Estimates for ideal, clean interfaces

At the estimated r2SCAN+rVV10 level, Pm-3n Nb3Sn(110) on Fm-3m PrH2(110) shows a work per unit area to separate the interface into two free surfaces of 2.4 J/m2.
At the estimated r2SCAN+rVV10 level, P6/mmm LaZn5(0001) on Fd-3m Ge(111) (remark: this method failed a lab check: work of separation) shows a work per unit area to separate the interface into two free surfaces of 2 J/m2.